Learned estimates of DFT results for known or invented materials (not first-principles results).

Within ML-r²SCAN+U, Pu$_2$CoAg$_8$F$_{21}$ in P-1 is found to have an imaginary permittivity ε″ at 633 nm of 0.6.